Estimates, from a fitted model

For each compound: ML-estimated Debye characteristic temperature [K]; ML-estimated enthalpy of formation from the elements [eV/atom]
Na4P2Be: 332, -0.50
Co1 Gd1 N2: 418, -0.9
TaHfVTiF: 310, -1.0
Ge1 Ir1 Ru1 V1 (F-43m, #216): 276, -0.41
Zn2K2Ni(SeO)2: 230, -1.3
C1 Cd1 Zn3 (Pm-3m, #221): 304, 0.13
Ag1 Mn7: 359, 0.02
Rb6AlAs3: 149, -0.58
Ta0.55Fe1.45P: 467, -0.60
Ca0.04Mn0.96F2: 394, -3.0
Ge3 Pt1 Sm1: 271, -0.74
Ge8 Lu2 Mn1: 302, -0.38
NaAl0.98Ga0.02Ge: 277, -0.28
Co2 Sb2 Zn1: 305, -0.16
MnS0.9O0.1: 308, -1.1
CuIr2Te3.83S0.17: 159, -0.27
Ag2 Se4 Si1 Sr1: 183, -0.9
Ga0.99Fe0.01: 307, -0.06
KAs3Si3: 246, -0.34
C1 Ce1 Nb2 Si2: 411, -0.71
La3Rh4Si0.01Sn12.99: 240, -0.63
Ta0.7Mo0.3B2: 668, -0.59
K1 P1 Sn1: 257, -0.46
Ba1 N2 S2: 223, -0.54